Estimates, from a fitted model

ML-estimated formation energy [eV atom⁻¹]
Sr5Ti2Sb2O12, -2.93
Sr2Ni2Sb2O, -1.20
Cd6N5.13O0.27, 0.27
GaClO, -1.89
ErCd3, -0.32
FeB7O12, -2.54
CaMnSe3, -1.19
Ru7N3, 0.09